# A fitted model's guesses for possibly hypothetical materials

formula, space group, method, longitudinal speed of sound [km/s]
BaCd2(HfO3)2F2, "Cmcm, #63", ML-r2SCAN meta-GGA, 5.0
TbCa, "Pm-3m, #221", ML-r2SCAN meta-GGA, 3.1
TiPd6In, P4/mmm, ML-r2SCAN meta-GGA, 5.0
Sc3Ni2Zn, "P4/mmm, #123", ML-r2SCAN meta-GGA, 5.6
MnCoIr6, P4/mmm, ML-r2SCAN meta-GGA, 5.3
Sn8IrPt2, P-62m, ML-r2SCAN meta-GGA, 3.7
Fe2Ru5SiB2, "P4/mbm, #127", ML-r2SCAN meta-GGA, 7.0
Ca3In3Al, "C2/m, #12", ML-r2SCAN meta-GGA, 4.1